ML-r2SCAN+rVV10 predicts that AgTl2NbS4 (silver thallium niobium sulfide) in I-42m, no. 121 has an ab-plane hole mass of 0.77 mₑ.
ML-r2SCAN+rVV10 predicts that AcNaSeS in R-3m, no. 166 has an ab-plane hole mass of 2.31 mₑ.
ML-r2SCAN gives Fr2CeNi3F12 (francium cerium nickel fluoride) in R-3m, no. 166 an ab-plane hole mass of 4.2 mₑ.
ML-r2SCAN gives CsRb(BH4)2 in R-3m an ab-plane hole mass of 5.0 mₑ.